Estimates, from a fitted model

For each compound: ML-estimated fundamental gap [eV]; ML-estimated bulk modulus B [gigapascals]; ML-estimated atomic volume [Å³]
BaMn2GeSe6: 1.62 39.4 25.8
BiBr0.34Cl0.66O: 2.98 50 19.36
Na3Bi2Cl9: 3.36 18.3 27.6
Mn0.25Rh0.75CN2: 2.05 103 12.02
K3Bi6BrO10: 2.82 31.4 19.92
Mg3S2O: 5.08 91 15.03
B1.94Co0.06O3 [R-3c]: 3.94 63 9.69
NdCuPS [P4/nmm]: 1.22 96 18.74
SBr4: 2.40 8.6 32.7
CdAg2(SbS3)2: 1.79 33.2 23.0
RbPbBr2Cl: 2.71 17.4 34.6
K0.6Cs0.4H: 4.63 11.2 27.0
RbGdO1.5S0.5: 4.25 68 20.1
FeAuSe2: 0.29 43.5 21.9
Sn0.97Ru0.03O2: 3.66 213 11.80
Y2Te3O12: 3.47 124 12.67
Ge0.01Te0.99Pb0.98S0.02: 0.31 40.9 33.1
Cu0.009Ag0.001Sb2TeSe2: 0.49 38.8 28.6
Sr0.58Hg0.42O: 3.35 65 18.72
Cs2SiS3: 3.86 16.1 32.9
SnO1.94S0.06: 3.72 202 12.06
Na0.97K0.03F: 10.88 46.8 12.73
Ga0.5Nd1.5NiO4: 3.15 159 11.83
Li2CoRu3O8: 0.43 144 10.17
CdFe2S3: 0.99 56 20.2
CoCa(ClO3)4 [P1]: 4.34 26.6 14.50
TaAsO4: 3.65 75 13.22
MgTe0.94Se0.06: 3.41 39.9 32.4
CaCo0.03Mg0.97V2O7: 2.41 82 12.64
Si3As2H2O12: 6.07 62 11.22
Li2EuZrS4: 1.87 52 20.3
Rb0.25K0.75LiH12Se3N4: 3.23 14.3 12.75